Ag1 Ba8 Bi5 (I-4, tetragonal)
functional: ML-r²SCAN
electronic contribution to the dielectric constant from r2SCAN: 11.2

defect chalcopyrite zinc aluminum selenide
functional: ML-r²SCAN
high-frequency dielectric constant: 5.64

Cu1 F2 S2 Ti1 (Pc, monoclinic)
functional: ML-r2SCANh
high-frequency dielectric constant: 7.14

H1 K1 O1 (Pnma, orthorhombic)
functional: ML-r²SCAN
electronic contribution to the dielectric constant from r2SCAN: 2.35

Ba2 Cl21 Mg1 Rb6 Y3 (P2_12_12, orthorhombic)
functional: ML-HSE
high-frequency dielectric constant: 2.64

Au3 Co1 Ga2 O9 (P2_1/c, monoclinic)
functional: ML-HSE
high-frequency dielectric constant: 5.73

BaSnF4 (C2/c)
functional: ML-r²SCAN
electronic contribution to the dielectric constant from r2SCAN: 2.89

Ca15Sc7Ta7WO46 (P-1)
functional: ML-HSE
high-frequency dielectric constant: 4.06

NH4YP4O12 (C2/c)
functional: ML-HSE
high-frequency dielectric constant: 2.50

F1 O4 P1 Tc1 (C2/m, monoclinic)
functional: ML-r2SCAN+U and HSE06
high-frequency dielectric constant: 3.84

B4 Ba1 Mg1 O12 Ti2 (P4/nbm, tetragonal)
functional: ML-r²SCAN
electronic contribution to the dielectric constant from r2SCAN: 3.68

ordered In2Se1.5S1.5 (R3m, rhombohedral)
functional: ML-r²SCAN
electronic contribution to the dielectric constant from r2SCAN: 7.59

ordered CaTe0.5S0.5 (R-3m, rhombohedral)
functional: ML-r²SCAN
high-frequency dielectric constant: 5.33

CrH2As3O10·2H2O (P2/c, monoclinic)
functional: ML-r2SCAN+U+rVV10 and HSE06
high-frequency dielectric constant: 2.81

K2 Pb1 S2 (P2_1/c, monoclinic)
functional: ML-r2SCAN and r2SCAN+rVV10
high-frequency dielectric constant: 4.42

Ag2 O5 Ra2 (Pna2_1, orthorhombic)
functional: ML-HSE
high-frequency dielectric constant: 4.44

Ca2HfZrN4 (I-4m2)
functional: ML-r²SCAN
high-frequency dielectric constant: 9.3

disodium calcium diphosphate (P-1, triclinic)
functional: ML-r²SCAN
high-frequency dielectric constant: 2.41

Cd1 Li2 S2 Se2 Si1 (Fmm2, orthorhombic)
functional: ML-r²SCAN
high-frequency dielectric constant: 4.86

Ag2 B1 Ga1 O4 (P4_2/mcm, tetragonal)
functional: ML-r2SCANh
high-frequency dielectric constant: 4.22

Ir2 Na2 S6 Sn1 (C2/m, monoclinic)
functional: ML-r²SCAN
electronic contribution to the dielectric constant from r2SCAN: 7.47

MgZrPd2Sb2 (I-42d)
functional: ML-r²SCAN
high-frequency dielectric constant: 19.7

F8 Fe2 Zr1 (I2_13, cubic)
functional: ML-r2SCAN+U and HSE06
high-frequency dielectric constant: 2.27

Bi6 Br9 La2 O9 P1 (P2/m, monoclinic)
functional: ML-r²SCAN
high-frequency dielectric constant: 5.05